Values estimated by a neural network (not first-principles results)

Crystal, Symmetry, System, Method, Remark, Result
VTiY2O6(110) surface, P21/c, -, ML-r²SCAN, -, specific surface energy 1.56 J/m^2
LaZn/α-Ga2O3(0001) interface, -, -, ML-r2SCAN with HSE06 band edges, this method failed a lab check, n-type barrier height 0.00 eV
amorphous Ge53Al16Te31, -, -, ML-r²SCAN, a learned potential made the glass, static dielectric constant ε_0 20.5
sodium(110)–potassium chloride (110) interface, -, -, ML-r2SCAN+rVV10 with HSE06 band edges, -, n-type barrier height 1.21 eV
2L-TlSiTe3, -, -, ML-r2SCAN+rVV10, this method failed a lab check, W_sep 0.307 J/m^2
LiWAl2, Fm-3m, (331) surface, ML-PBEsol, -, vacuum work function 3.97 eV
MnTl3Ge4Pd6Au3, F-43m, -, ML-r²SCAN, -, bulk modulus B 103 GPa
Au(111) on Al-ended Ti2AlC(0001) (211 MAX structure), -, -, ML-r2SCAN+rVV10, this method failed a lab check, ideal work of separation 2.97 J/m^2
LaZnSbO, P4/nmm, -, ML-r²SCAN, -, plasma energy 1.18 eV
GaAs0.375P0.625/Zn0.6875Mg0.3125Se heterojunction grown on Al0.375Ga0.625P(001), -, -, ML-HSE06 + SOC, this method failed a lab check, conduction band offset of the second layer with respect to the first layer -0.20 eV
Cu2GeSiO6, Pmma, "(013) surface, from the bulk band edges", ML-r2SCAN+U, -, IP 7.21 eV
Na4Y3Ga6SbS17, Pc, -, ML-r²SCAN, -, electron effective mass m* 1.62 m_0
Co6Mo5Ge, Immm, -, ML-r²SCAN, -, plasma energy 2.98 eV
molybdenum disilicide (110)/palladium diselenide monolayer, -, -, ML-r2SCAN+rVV10 with HSE06 band edges, this method failed a lab check, n-type barrier height 0.82 eV
Ca5P3O12F(0001) [P63/m]/boron nitride (0001) [P63/mmc] interface, -, -, ML-r2SCAN+rVV10 with HSE06 band edges, -, valence band offset of the film with respect to the substrate -0.73 eV
Ga4CoIr3, P-62c, -, ML-r²SCAN, -, estimated bandgap energy 0.00 eV
SnAlPt3Si(20-1) surface, P21/c, -, ML-r²SCAN, -, vacuum work function 4.63 eV
BaP3, C2/m, manganese substituting for phosphorus (Mn_P), ML-HSE06, further charges may be stable, charge-state transition level (0/+1) referenced to the VBM 0.14 eV
"chromium aluminum carbide (10-10) [P63/mmc] deposited on aluminum arsenide (100) [F-43m], coincidence cell 2", -, -, ML-r2SCAN+rVV10, this method failed a lab check, ideal work of separation 1.50 J/m^2
MgErCsTe3, Cmcm, -, "ML-r2SCAN+rVV10, quasi-harmonic to first order", -, r2SCAN-calculated average linear thermal expansivity at T = 300 K 19.8 ppm/K
ScY6Ge6, P6/mmm, (0001) surface, ML-r²SCAN, -, adsorption energy E_ads of N at the r2SCAN level -1.74 eV
GePt5(010) surface, Cmmm, -, ML-r²SCAN, -, vacuum work function 5.34 eV
P63/mmc Tm(0001) on F-43m GaP(100), -, -, ML-r2SCAN+rVV10, this method failed a lab check, ideal work of separation 3.26 J/m^2
Ti0.6Tb0.4O1.8/gallium nitride heterojunction, -, -, ML-r2SCAN with hybrid band edges, a learned potential made the glass; this method failed a lab check; 4f levels left out, conduction band offset (insulator relative to the semiconductor) 0.96 eV